Learned estimates of DFT results (not first-principles results):

## tetragonal Mg4TeSe2S (space group P-4m2), (0 0 1) facet
ML-DFT-r2SCAN results
ionisation energy: 6.16 eV